Estimates, from a fitted model

Each compound, then its ML-estimated energy of formation [eV/atom]
Pd2NiCo: -0.04
Ag3Zr2Se4I3Cl24: -0.9
Y2Te3: -1.6
TcK2Br6 [Fm-3m]: -1.3
YCu3S3 [P212121]: -1.0
Rh2MgS4: -0.8
Bi4La2Sr3O12: -2.4
GaLi2H5: -0.18
Nd2GeO5: -3.2
Fe0.11Ru1.89S3: -0.57
GaSi2: 0.00
Zn2SiH2Se5: -0.58
CePt3: -0.9
LuC [Fm-3m]: -0.56
LiBrO3: -0.74
NaCs2SeBr6: -1.3
MnPr2O3: -3.1
La4P3 [I-43d]: -1.5
Er3Y: -0.09
LaRu: -0.23
Cr2Ba7CsN7: -0.9
Au2CaF8: -2.0
Bi4HgSe7: -0.31
CoCl3: -0.9